1. Cd3Te2Se (Cc), Nd on Cd's site, in the growth that favours it most: ML-r²SCAN+rVV10 with HSE06 band edges (remark: further charges may be stable) formation energy with Fermi level in mid gap 1.08 eV
2. rhombohedral ordered In1.5Ga0.5O3 (R-3), As-on-O substitution (As_O), at the defect's most favorable μ limit: ML-r²SCAN with HSE06 band edges (remark: further charges may be stable) formation energy with Fermi level in mid gap 2.55 eV
3. tetragonal AlCd2GaS4 (I-42m), Al monovacancy (V_Al), at the defect's most favorable μ limit: ML-r²SCAN with HSE06 band edges (remark: further charges may be stable) formation energy with Fermi level in mid gap 1.58 eV
4. hexagonal CdTe (P63mc), Si-on-Te substitution (Si_Te): an ML model of the study of a defect (r²SCAN+rVV10, against HSE06's band edges) (remark: further charges may be stable) defect's formation energy in mid-gap, under the growth that favours it 2.36 eV
5. trigonal InSiTe3 (P-31m), interstitial H (H_i): an ML model of the study of a defect (r²SCAN+rVV10, against HSE06's band edges) (remark: further charges may be stable) defect's formation energy in mid-gap, under the growth that favours it 1.37 eV
6. cubic BaO (Fm-3m), interstitial Mg (Mg_i): an ML model of the study of a defect (r²SCAN, against HSE06's band edges) (remark: further charges may be stable) defect's formation energy in mid-gap, under the growth that favours it -0.35 eV
7. orthorhombic CdDyKTe3 (Cmcm), I-on-Te substitution (I_Te), at the defect's most favorable μ limit: ML-r²SCAN+rVV10 with HSE06 band edges (remark: further charges may be stable) formation energy with Fermi level in mid gap 0.77 eV
8. monoclinic Ni4O9V2 (P21), vanadium monovacancy (v_V), at the defect's most favorable μ limit: ML-r²SCAN with HSE06 band edges (remark: further charges may be stable) formation energy with Fermi level in mid gap 5.10 eV